Provenance: each value below was estimated by a machine-learned model emulating the named method, and none was calculated or measured. Some random noise has been added.

Result for a single Sc interstitial where ScNi2Ga meets Si(110) (remark: an idealized interface), estimated r2SCAN level, segregation energy (final minus initial energy as the dopant leaves the semiconductor interior for the best interface site): about -2.04 eV.
According to estimated r2SCAN, the energy of segregation (dopant at the optimal interface site minus dopant in the semiconductor) for an interface between Pb and SiGe(110) containing Mn at an interstitial site (remark: an idealized interface) equals -0.9 eV.
Here the segregation energy (energy change on moving the dopant from inside the semiconductor to its most stable interface site) for an extra Co atom between lattice sites at the interface between HfMo2 and Si(001) (remark: an idealized interface) is given by estimated r2SCAN as about -2.1 eV.
The predicted best-site segregation energy for the Sc_i defect at the buried interface of amorphous Y0.8Ta0.2O1.7-covered SiGe3(001) (remark: an idealized interface; a learned potential made the glass), using estimated r2SCAN, is -4.23 eV.
The entry for the amorphous Ta0.7Ga0.3O2.2/Si(001) heterointerface hosting an extra Mn atom between lattice sites (remark: an idealized interface; a learned potential made the glass) records the estimated r2SCAN solute segregation energy (energy with the dopant at its preferred interface site less that with it in the semiconductor) as about -0.6 eV.
The estimated r2SCAN interfacial dopant segregation energy for substitutional Mg located at the Ge(001)/Mo3Si boundary (remark: an idealized interface) is -1.7 eV.
The table lists the estimated r2SCAN segregation energy (energy change on moving the dopant from inside the semiconductor to its most stable interface site) for Be at a site normally held by Si at the interface that Si(110) forms with ScGa3 (relaxed from COD 1523115) (remark: an idealized interface) as -2.1 eV.
